Output of a DFT surrogate for materials that may not exist

formula & method & remark & result \\
\hline
junction between GaAs and In$_{0.3125}$Ga$_{0.6875}$As$_{0.0625}$P$_{0.9375}$, coherently strained to (001)-oriented AlP & ML-HSE06 + SOC & this method failed a lab check & ΔE$_{c}$ (In$_{0.3125}$Ga$_{0.6875}$As$_{0.0625}$P$_{0.9375}$ relative to GaAs) 0.04 eV \\
junction between Ge and InP, coherently strained to (110)-oriented Ge & ML-HSE06 + SOC & this method failed a lab check & ΔE$_{c}$ (InP relative to Ge) -0.06 eV \\
junction between GaP and AlAs, coherently strained to (001)-oriented GaAs & ML-HSE06 + SOC & this method failed a lab check & ΔE$_{c}$ (AlAs relative to GaP) 0.06 eV \\
junction between GaAs$_{0.375}$Sb$_{0.625}$ and GaSb, coherently strained to (001)-oriented InAs$_{0.875}$P$_{0.125}$ & ML-HSE06 + SOC & this method failed a lab check & ΔE$_{c}$ (GaSb relative to GaAs$_{0.375}$Sb$_{0.625}$) 0.39 eV \\
junction between AlAs$_{0.8125}$Sb$_{0.1875}$ and AlAs$_{0.9375}$P$_{0.0625}$, coherently strained to (001)-oriented Al$_{0.4375}$Ga$_{0.5625}$As & ML-HSE06 + SOC & this method failed a lab check & ΔE$_{c}$ (AlAs$_{0.9375}$P$_{0.0625}$ relative to AlAs$_{0.8125}$Sb$_{0.1875}$) 0.03 eV \\
junction between In$_{0.5625}$Al$_{0.4375}$As$_{0.375}$Sb$_{0.625}$ and GaSb, coherently strained to (001)-oriented GaSb & ML-HSE06 + SOC & this method failed a lab check & ΔE$_{c}$ (GaSb relative to In$_{0.5625}$Al$_{0.4375}$As$_{0.375}$Sb$_{0.625}$) 0.05 eV \\
junction between In$_{0.5}$Al$_{0.1875}$Ga$_{0.3125}$As and Al$_{0.5625}$Ga$_{0.4375}$As$_{0.625}$P$_{0.375}$, coherently strained to (110)-oriented GaAs & ML-HSE06 + SOC & this method failed a lab check & ΔE$_{c}$ (Al$_{0.5625}$Ga$_{0.4375}$As$_{0.625}$P$_{0.375}$ relative to In$_{0.5}$Al$_{0.1875}$Ga$_{0.3125}$As) 0.38 eV \\
GaN/In0.0625Al0.6875Ga0.25N on Al0.625Ga0.375N(0001) & ML-HSE06 + SOC & this method failed a lab check & ΔE$_{c}$ (In$_{0.0625}$Al$_{0.6875}$Ga$_{0.25}$N relative to GaN) 0.59 eV \\
Si0.09375Ge0.90625/Si0.96875Sn0.03125 on Ge(001) & ML-HSE06 + SOC & this method failed a lab check & ΔE$_{c}$ (Si$_{0.96875}$Sn$_{0.03125}$ relative to Si$_{0.09375}$Ge$_{0.90625}$) -0.73 eV \\
AlAs0.875P0.125/AlAs on AlP0.625Sb0.375(001) & ML-HSE06 + SOC & this method failed a lab check & ΔE$_{c}$ (AlAs relative to AlAs$_{0.875}$P$_{0.125}$) 0.07 eV \\
junction between Hg$_{0.4375}$Zn$_{0.5625}$S$_{0.625}$Se$_{0.0625}$Te$_{0.3125}$ and InP, coherently strained to (001)-oriented In$_{0.875}$Al$_{0.125}$P & ML-HSE06 + SOC & this method failed a lab check & ΔE$_{c}$ (InP relative to Hg$_{0.4375}$Zn$_{0.5625}$S$_{0.625}$Se$_{0.0625}$Te$_{0.3125}$) 0.33 eV \\
junction between Al$_{0.625}$Ga$_{0.375}$P$_{0.375}$Sb$_{0.625}$ and AlAs$_{0.4375}$Sb$_{0.5625}$, coherently strained to (110)-oriented InP & ML-HSE06 + SOC & this method failed a lab check & ΔE$_{c}$ (AlAs$_{0.4375}$Sb$_{0.5625}$ relative to Al$_{0.625}$Ga$_{0.375}$P$_{0.375}$Sb$_{0.625}$) -0.07 eV \\
junction between In$_{0.25}$Al$_{0.1875}$Ga$_{0.5625}$As and GaAs$_{0.1875}$P$_{0.8125}$, coherently strained to (001)-oriented In$_{0.625}$Al$_{0.375}$As & ML-HSE06 + SOC & this method failed a lab check & ΔE$_{c}$ (GaAs$_{0.1875}$P$_{0.8125}$ relative to In$_{0.25}$Al$_{0.1875}$Ga$_{0.5625}$As) 0.11 eV \\
In0.4375Ga0.5625As/Al0.5625Ga0.4375As on InP(001) & ML-HSE06 + SOC & this method failed a lab check & ΔE$_{c}$ (Al$_{0.5625}$Ga$_{0.4375}$As relative to In$_{0.4375}$Ga$_{0.5625}$As) 0.72 eV \\
junction between Si$_{0.6875}$Ge$_{0.3125}$ and Al$_{0.5}$Ga$_{0.5}$As$_{0.9375}$P$_{0.0625}$, coherently strained to (001)-oriented Si$_{0.75}$Ge$_{0.25}$ & ML-HSE06 + SOC & this method failed a lab check & ΔE$_{c}$ (Al$_{0.5}$Ga$_{0.5}$As$_{0.9375}$P$_{0.0625}$ relative to Si$_{0.6875}$Ge$_{0.3125}$) 0.31 eV \\
Al0.0625Ga0.9375Sb/GaSb on ZnSe(001) & ML-HSE06 + SOC & this method failed a lab check & ΔE$_{c}$ (GaSb relative to Al$_{0.0625}$Ga$_{0.9375}$Sb) 0.02 eV \\